Surrogate-model predictions

surrogate r2SCAN+rVV10 predicts that P-3m1 Ni2In3(0001) on F-43m GaN(100) (remark: this method failed a lab check: work of separation) has a work per unit area to separate the interface into two free surfaces of 2.89 J/m^2.

surrogate r2SCAN+rVV10 gives cubic SrTiO₃ (110) on top of tetragonal AlInP₂ (112) [zincblende (110)] a work per unit area to separate the interface into two free surfaces of 1.47 J/m^2.

surrogate r2SCAN+rVV10 gives CsCl-type YbIn (110) on top of monoclinic ScTaO₄ (010) (remark: this method failed a lab check: work of separation) a work per unit area to separate the interface into two free surfaces of 1.63 J/m^2.

surrogate r2SCAN+rVV10 gives Pm-3m TmMg(110) on P63/mmc MnBi(10-10) a work per unit area to separate the interface into two free surfaces of 1.8 J/m^2.